ML-DFT-r2SCAN predicts that KB3S5 (space group C2/c) has a phonon contribution to the Helmholtz free energy (T = 298 K) of 38 meV per atom.
ML-DFT-r2SCAN gives BaTcO3 (space group Pnma) a phonon contribution to the Helmholtz free energy (T = 298 K) of 24 meV per atom.